Estimates, from a fitted model

# ML-estimated volume per atom [Å³]; ML-estimated linear thermal expansion coefficient [10⁻⁶/K]; ML-estimated Debye temperature [kelvins]; ML-estimated temperature of fusion [K]
Zr4SiN4, 12.86 7.6 555 2521
Dy3Al7Pt2 (No. 166), 18.64 12.2 354 1764
GdMnSb3, 24.9 15.6 212 1214
K3Yb2TlTe4O17, 14.88 10.4 349 1469
K2Cr3I2Br6, 31.3 26.2 131 791
Ca5Al3, 30.0 20.3 334 1068
Mn0.11Cd0.89Se, 27.4 4.9 179 1342
Ni3W2Br2O6, 15.41 11.5 264 1474
Na4Ta3In3Ag6S22, 21.9 16.6 214 972
EuSeF, 19.62 14.6 251 1618
Cr2W4O11, 10.61 5.4 490 2030
TaSi, 15.13 8.6 406 2389
Sc6S8O49, 16.20 18.3 283 543
CaNiSnO4, 12.04 10.2 474 2011
TmV5O14 (No. 15), 13.58 7.5 397 1246
WBrS5, 24.5 26.2 173 679
Ge7H6ClFN2Rh, 15.34 17.6 268 671
Cu9SiBi2O14, 12.11 8.5 337 1328
RuGe2.85Si0.15, 16.35 11.1 377 1285
InP2H18C6F3, 10.47 30.0 233 307
Na4Y2Ge4O9, 15.61 14.8 356 1150
BaGd2Se4, 28.6 12.9 214 1799
K14SiSb3P3, 36.6 33.8 189 965
K9Sm3Ge12O32F2, 15.85 13.8 374 1419
SiH9C3Br3O2, 13.99 31.1 198 326
RbCoBP2HO9, 12.17 14.5 429 1085
Au0.6Cu0.4Se, 21.2 13.4 167 885
SrGaB4H3O10, 9.69 14.5 474 1010
NaSbS3, 24.6 24.9 210 699
CsTi2P3O12, 13.52 8.2 503 1398
CaP3.4As0.6O11, 13.04 11.8 480 1029
EuH3CdSO7, 11.05 10.3 345 967